Estimates, from a fitted model

ML-estimated shear modulus μ [GPa]:
LiNiF₃ | 45.2
YAl₂CRh₂ (I4/mmm, #139) | 69
V₂CoC | 109
AgGaSn5S12 (Fdd2) | 17.8
WMn₂ | 118
Ba₃O | 4.29
DyCa₂MnSb₃ | 29.1
Sn₂Ge (I4/mcm, #140) | 27.0
Ge₀.₈₄Ir₀.₁₆ (Fd-3m, #227) | 57
TeMg₅ | 18.6
Na₂MnP₂H₆O₈ | 21.1
Ca0.36Na0.64Fe2As2 | 30.1
HfZrAu | 57
Tm₅Co₄Ga₁₄ | 60
BaOs₀.₁Rh₁.₉O₄ | 40.0
Ni₃Si₄ | 74